{"formula": "SrMg4AgPd2", "sg": "R-3m", "xc": "ML-r²SCAN", "imaginary part of the dielectric constant due to interband transitions at 0.75 eV": 54}
{"formula": "Bi5Cu3La3Pd", "sg": "Amm2", "xc": "ML-r²SCAN", "imaginary part of the dielectric constant due to interband transitions at 0.75 eV": 31.0}
{"formula": "HfS2Zr", "sg": "R3m", "xc": "ML-r²SCAN", "imaginary part of the dielectric constant due to interband transitions at 0.75 eV": 35.9}
{"formula": "Ga2Sc5Si2", "sg": "P-1", "xc": "ML-r²SCAN", "imaginary part of the dielectric constant due to interband transitions at 0.75 eV": 37.7}
{"formula": "BaIrZn3", "sg": "I4mm", "xc": "ML-r²SCAN", "imaginary part of the dielectric constant due to interband transitions at 0.75 eV": 28.3}
{"formula": "Mn5P2Sr", "sg": "Pbam", "xc": "ML-r²SCAN", "imaginary part of the dielectric constant due to interband transitions at 0.75 eV": 29.0}
{"formula": "Rh3Ge", "sg": "Immm", "xc": "ML-r²SCAN", "imaginary part of the dielectric constant due to interband transitions at 0.75 eV": 64}
{"formula": "GaTi6Zn", "sg": "Pm-3", "xc": "ML-r²SCAN", "imaginary part of the dielectric constant due to interband transitions at 0.75 eV": 69}
{"formula": "La2MgTa4As3", "sg": "P-4m2", "xc": "ML-r²SCAN", "imaginary part of the dielectric constant due to interband transitions at 0.75 eV": 29.9}
{"formula": "Hf2AgC", "sg": "R-3m", "xc": "ML-r²SCAN", "imaginary part of the dielectric constant due to interband transitions at 0.75 eV": 40.1}
{"formula": "Tl2PtGaSn2", "sg": "Pmc21", "xc": "ML-r²SCAN", "imaginary part of the dielectric constant due to interband transitions at 0.75 eV": 78}
{"formula": "B6Lu2Pd3", "sg": "Cmmm", "xc": "ML-r²SCAN", "imaginary part of the dielectric constant due to interband transitions at 0.75 eV": 39.3}